At the ML-PBE0 level, Na2TiNbSi2O8(SbO4) (Cc) shows an electronic contribution to the dielectric constant of 3.34.